These calculated values have been blurred a little, so none is exact.

Within approximate HSE06 + SOC, the CBO (GaAs$_{0.75}$Sb$_{0.25}$ relative to AlAs) for the interface of AlAs with GaSb$_{0.25}$As$_{0.75}$, (001) orientation, at the in-plane lattice constant of In$_{0.75}$Al$_{0.25}$P comes to about -0.3 eV.
The approximate r2SCAN interface segregation energy with respect to a bulk-like site in GaN for the Sn-on-Ga or Sn-on-In substitutional defect at the interface of In$_{0.25}$Ga$_{0.75}$N on (0001) GaN (at a coverage of 2.85 × 10¹⁴ atoms cm⁻²) is about -0.20 eV.
Approximate HSE06 puts the (0/1+) charge transition level above the VBM for a nearest-neighbor Hf$_\text{Al}$–Zn$_\text{Al}$ pair in wurtzite AlN (P6$_3$mc) at 0.6 eV.
Method: approximate HSE06; property: ΔE vs. main interface site (Si site, Si interior); structure: Sn substituting for Ge or Si at the Si/Si$_{0.75}$Ge$_{0.25}$(001) interface (at a coverage of 1.66 × 10¹⁴ atoms cm⁻²) (remark: the alloy is an ordered stand-in); value: about -0.01 eV.
Q: What is the approximate r2SCAN migration barrier in all three dimensions for Mo diffusing interstitially in Cu$_2$O (Pn$\bar{3}$m, cuprite, charge state +2) (remark: The search reached its limit of time before it had tried every likely hop, so a lower path is likelier than usual)? A: 1.2 eV.
As for a nearest-neighbor O$_\text{As}$–H$_\text{i}$ pair in zinc blende GaAs, the metastable (0/1+) charge transition level below the CBM with approximate HSE06 comes out at about 0.88 eV.
The VBO (Hg$_{0.5625}$Zn$_{0.3125}$Cd$_{0.125}$S$_{0.25}$Se$_{0.75}$ relative to MgSe) obtained with approximate HSE06 + SOC for Hg0.5625Zn0.3125Cd0.125S0.25Se0.75/MgSe on InP(001) is about 1.1 eV.
The approximate PBE0 functional places the binding energy of the complex (positive = bound) for Ti$_\text{In}^{•}$ + V$_\text{In}^{•}$ → (Ti$_\text{In}$-V$_\text{In}$)$^{••}$ for a nearest-neighbor Ti$_\text{In}$–V$_\text{In}$ pair in bixbyite In$_2$O$_3$ (Ia$\bar{3}$) (remark: the host may rearrange around Ti_In–v_In(+2); the host may rearrange around v_In(+1)) at about 0.18 eV.
